Estimates from a network trained on simulations for materials that may not exist (not simulated directly)

With ML-r2SCAN+rVV10, we obtain for tetragonal SiTe<sub>2</sub>S<sub>4</sub>O<sub>3</sub> (P4/mmm, tetragonal) a predicted band-gap energy of 0.2 eV.